Predictions of a model fitted to DFT for known or invented materials

Compound, Functional, Remark, Volumetric mass density [g/cm3]
"a-La–Al–Ta–Sc–O (18.1 at.% La, 9.6 at.% Al, 7.7 at.% Ta, 1.5 at.% Sc and 63.1 at.% O)", ML-r2SCAN+rVV10, a learned potential made the glass, 6.10